Learned estimates of DFT results for known or invented materials (not simulated directly):

Calculations on Cu3NiPt4 in P4/mmm with ML-r2SCAN yield a highest plasma frequency of 6.07 eV.
Calculations on BaYPt in P-62m with ML-r2SCAN yield a highest plasma frequency of 2.80 eV.
Calculations on Sr3As in R-3m with ML-r²SCAN+rVV10 yield a highest plasma frequency of 1.89 eV.
Calculations on BaCu2Hf2In in C2/m with ML-r2SCAN yield a highest plasma frequency of 3.19 eV.
Calculations on RuSc3Zn2 in Cmmm with ML-r2SCAN yield a highest plasma frequency of 4.15 eV.
With ML-r2SCAN, we obtain for AlCa2Ge2 in C2/m a highest plasma frequency of 2.58 eV.
With ML-r2SCAN, we obtain for Co3Ga2Y in P-62m a highest plasma frequency of 2.58 eV.
Calculations on Ag6Ga3Al in P21/m with ML-r2SCAN yield a highest plasma frequency of 6.84 eV.
With ML-r2SCAN, we obtain for Hf4Hg3N2Tl in P-3m1 a highest plasma frequency of 4.83 eV.
With ML-r²SCAN+rVV10, we obtain for Mg8Sb3 in C2/m a highest plasma frequency of 4.07 eV.
With ML-r2SCAN, we obtain for In2NZr2 in P-3m1 a highest plasma frequency of 5.33 eV.
With ML-r2SCAN, we obtain for Ba2Pt6InGa in R-3m a highest plasma frequency of 2.40 eV.
With ML-r²SCAN+rVV10, we obtain for GaRhTa in P6_3/mmc a highest plasma frequency of 6.92 eV.
Calculations on AlMg3Ti2 in P4_2/mmc with ML-r2SCAN yield a highest plasma frequency of 2.91 eV.
With ML-r2SCAN, we obtain for CoIr6Si in P-6m2 a highest plasma frequency of 4.25 eV.
Calculations on Ag3Ca6O2Y in Cmcm with ML-r²SCAN+rVV10 yield a highest plasma frequency of 3.51 eV.
With ML-r2SCAN, we obtain for LaZr2Ga9 in P4/mmm a highest plasma frequency of 5.97 eV.
Calculations on Cu2RuSn in P4/mmm with ML-r2SCAN yield a highest plasma frequency of 5.32 eV.
With ML-r2SCAN, we obtain for Ge2N2Sb3SrTi6 in P4mm a highest plasma frequency of 2.92 eV.
Calculations on Cu4PdRh4 in I4/mmm with ML-r2SCAN yield a highest plasma frequency of 4.75 eV.
Calculations on V4Sc2In3C3 in C2/c with ML-r2SCAN yield a highest plasma frequency of 2.31 eV.
Calculations on AlNi5Sc6 in Immm with ML-r2SCAN yield a highest plasma frequency of 4.83 eV.
Calculations on AuRhY2 in P2_1/m with ML-r2SCAN yield a highest plasma frequency of 4.38 eV.
Calculations on TiTaAlC in P-6m2 with ML-r2SCAN yield a highest plasma frequency of 3.66 eV.